Estimates, from a fitted model

Table. ML-estimated T_m [K].
Pt5 V1, 1727
Au2 Hg17, 435
Cd2 Sn1, 522
Ca1 P2 Se2, 1152
Br6 Cs2 Se1, 899
ClPd2, 973
Rb3La0.8Ce0.2Br6, 933
F6 K2 Ru1 (space group P-3m1, trigonal), 883